At the ML-HSE06 + SOC level, a GaAs1−xPx (x = 0.4375)/InAs1−xPx (x = 0.375) heterostructure, strained to Al0.375Ga0.625Sb (001) (remark: this method failed a lab check) shows a barrier height for electrons going from GaAs0.5625P0.4375 to InAs0.625P0.375 of -0.16 eV.
At the ML-HSE06 + SOC level, an indium arsenide/InAs1−xPx (x = 0.625) heterostructure, strained to GaSb (001) (remark: this method failed a lab check) shows a barrier height for electrons going from InAs to InAs0.375P0.625 of 0.29 eV.
At the ML-HSE06 + SOC level, an In0.125Al0.125Ga0.75P/GaAs1−xPx (x = 0.1875) heterostructure, strained to GaAs (001) (remark: this method failed a lab check) shows a barrier height for electrons going from In0.125Al0.125Ga0.75P to GaAs0.8125P0.1875 of -0.01 eV.
At the ML-HSE06 + SOC level, an InxGa1−xAs (x = 0.6875)/HgxMg1−xSe (x = 0.3125) heterostructure, strained to InP (001) (remark: this method failed a lab check) shows a barrier height for electrons going from In0.6875Ga0.3125As to Hg0.3125Mg0.6875Se of 0.37 eV.
At the ML-HSE06 + SOC level, an InxGa1−xAs (x = 0.125)/aluminum arsenide heterostructure, strained to Ge (110) (remark: this method failed a lab check) shows a barrier height for electrons going from In0.125Ga0.875As to AlAs of 0.20 eV.
At the ML-HSE06 + SOC level, a GaAs1−xSbx (x = 0.5625)/In0.1875Al0.8125As0.3125P0.6875 heterostructure, strained to In0.5Ga0.5As (001) (remark: this method failed a lab check) shows a barrier height for electrons going from GaAs0.4375Sb0.5625 to In0.1875Al0.8125As0.3125P0.6875 of -0.07 eV.
At the ML-HSE06 + SOC level, an InxGa1−xP (x = 0.75)/Al0.25Ga0.75As0.5625Sb0.4375 heterostructure, strained to InSb (001) (remark: this method failed a lab check) shows a barrier height for electrons going from In0.75Ga0.25P to Al0.25Ga0.75As0.5625Sb0.4375 of 0.20 eV.
At the ML-HSE06 + SOC level, an Al0.0625Ga0.9375As0.5625Sb0.4375/InAs1−xPx (x = 0.1875) heterostructure, strained to InP (001) (remark: this method failed a lab check) shows a barrier height for electrons going from Al0.0625Ga0.9375As0.5625Sb0.4375 to InAs0.8125P0.1875 of -0.54 eV.